Estimates, from a fitted model

Columns: ML-estimated band gap [eV]; ML-estimated heat of formation [eV/atom]; ML-estimated polycrystalline bulk modulus [GPa]; ML-estimated point of fusion [K]
Ba2Ta2Te2Se11 1.33 -0.9 26.5 1151
K2Bi8Se12.3O0.7 0.53 -0.51 37.2 977
CuIn0.05Ga0.95Te2 1.27 -0.36 50.1 1090
NaFe0.5In0.5O2 2.45 -1.9 121 1551
La10Se14S 2.03 -2.3 67 1852
V3N5 (C2/c, no. 15) 0.70 -0.70 160 1636
AgIn2AsS2 1.17 -0.45 53 1170
Ba5.95Sr0.05Er2Ti4O17 3.73 -3.5 119 2079
BaRbSbO3 3.37 -2.2 31.9 1194
Ca3In2(PO4)4 4.79 -2.8 88 1623
MgNb2Se6 0.67 -1.0 45.3 1392
CrAg(VS3)2 (P2/c, no. 13) 0.41 -0.8 58 1264
Y2(WO4)3 4.35 -2.8 45.3 1401
Yb2Ba2Hf2S9 1.85 -2.2 62 1854
As1.12Sb0.88S1.11Se1.89 1.46 -0.20 25.3 705
CrBr2.95I0.05 1.53 -1.0 18.1 827
Cs3NbS4 3.29 -1.5 16.9 1202
CaMgSF 3.05 -2.7 67 1506
PdSe2Br6 1.74 -0.29 11.3 462
YbLa0.9Ga0.1Se3 (Cmcm, no. 63) 1.29 -2.0 67 1678
Ba2NiS3 1.04 -1.7 45.5 1622
Li2Ga2GeS1.8Se4.2 2.86 -0.9 33.6 1029
MnSe3.96S0.04 1.56 -0.35 30.0 797
K2Sn2Te5 1.00 -0.60 15.1 812
ReSbSe 0.65 -0.23 71 1483
Al0.41Ga0.59P 2.36 -0.63 88 1804
NaSiBiS4 2.00 -0.79 27.9 995
RbZnDySe3 2.49 -1.6 29.0 1451
MgPbO3 (R3c, no. 161) 2.46 -1.8 142 1644
Sr3SiSb2Se8 1.35 -1.2 35.1 1139
Lu2MnFeO6 1.25 -2.9 175 1988
LiLaSiO4 7.20 -3.4 112 1739